Machine-learning estimates, not calculations

3C-CSi, vacancy-mediated Nb diffusion on the Si sublattice, charge state 0 by ML-predicted DFT-r2SCAN => migration barrier 5.08 eV